A fitted model's guesses for possibly hypothetical materials (not first-principles results)

La4Pd7Bi6 (space group Im-3m) by ML-r2SCAN meta-GGA → predicted bandgap 0.00 eV
Ca2YMg2Si2O8(SbO4) (space group I4_1/acd, no. 142) by ML-r2SCAN meta-GGA → predicted bandgap 4.16 eV
LiAgMgZn3Bi2O8 (space group P1) by ML-r2SCAN meta-GGA → predicted bandgap 1.88 eV
Ca6PN2F3 (space group C2/m, no. 12) by ML-r2SCAN meta-GGA → predicted bandgap 2.04 eV
HoMg3InAs4 (space group P3m1, no. 156) by ML-r²SCAN+rVV10 (remark: 4f levels left out) → predicted bandgap 0.53 eV
Co5Ir2 (space group C2/m, no. 12) by ML-r2SCAN meta-GGA → predicted bandgap 0.00 eV
Sr4TcP5 (space group I4) by ML-r2SCAN meta-GGA → predicted bandgap 0.24 eV
AgTe3Se (space group R-3m, no. 166) by ML-DFT (PBEsol) → predicted bandgap 0.00 eV